Estimated by a model fitted to DFT

- cubic InP in F-43m, nearest-neighbor V_{P}–Feᵢ pair: surrogate HSE06 complex binding energy for (V_{P}-Feᵢ)¹⁻ formed from V_{P}¹⁻ + Feᵢ⁰ (positive = bound) 1.11 eV
- diamond-cubic Ge, antimony–vacancy pair moving on the germanium sublattice, q=0: surrogate HSE06 migration barrier 0.79 eV
- wurtzite zinc(II) oxide in P63mc, No. 186, B replacing Zn next to a H interstitial defect: ML-estimated HSE06 (remark: shallow levels aren't counted) transition level ε(2+/0) measured down from the CBM 0.01 eV
- wurtzite AlN, nearest-neighbor Si_{Al}–Oᵢ pair: surrogate HSE06 complex binding energy for neutral defects (positive = bound) 2.61 eV
- monoclinic Ga₂O₃, nearest-neighbor Beᵢ–Feᵢ pair: ML-HSE06 (remark: shallow levels aren't counted) transition level ε(3+/2+) measured from the VBM 2.79 eV
- 4H-SiC, nearest-neighbor Fe_{Si}–Se_{Si} pair: ML-estimated HSE06 complex binding energy for (Fe_{Si}-Se_{Si})⁰ formed from Fe_{Si}¹⁻ + Se_{Si}¹⁺ (positive = bound) 1.03 eV
- ZrO2 in P42/nmc, As migration by the interstitial mechanism, tetragonal, charge -1: ML-r2SCAN migration barrier 0.99 eV
- wurtzite GaN in P6₃mc, nearest-neighbor Fᵢ–Liᵢ pair: ML-HSE06 (remark: shallow levels aren't counted) transition level ε(2+/0) measured from the VBM 0.28 eV
- HfZrO4 in Pc, La on Zr's site next to Zn on Zr's site, an ordered alloy: ML-predicted HSE06 complex binding energy for neutral defects (positive = bound) 1.14 eV
- diamond cubic Si, nearest-neighbor Pt_{Si}–Nᵢ pair: ML-HSE06 (remark: shallow levels aren't counted) transition level ε(1+/0) measured from the VBM 0.34 eV
- ZrSiO₄ in I4₁/amd, nearest-neighbor K_{Zr}–N_{O} pair: estimated HSE06 complex binding energy for (K_{Zr}-N_{O})⁴⁺ formed from K_{Zr}⁰ + N_{O}⁴⁺ (positive = bound) 4.22 eV
- m-HfO₂, nearest-neighbor Li_{Hf}–Nᵢ pair: surrogate HSE06 complex binding energy for neutral defects (positive = bound) 5.15 eV